Predictions of a model fitted to DFT for known or invented materials (not simulated directly):

* trigonal O6 Pb1 Pt1 Te1 in P312: ML-r2SCAN magnetic moment 0.000 μB/atom
* InGaZnO$_4$ (11$\bar{2}$0) on an Ag$_3$LaS$_4$ (110) [P$\bar{4}$3m] substrate: ML-r2SCAN+rVV10 with HSE06 band edges conduction offset (film less substrate) 0.04 eV
* monoclinic Br6 Ca1 Cd2 in C2/m: ML-HSE06 predicted least direct gap 4.35 eV
* V7FeCo6O24 in P-1: ML-r2SCAN+U mean field temperature 76 K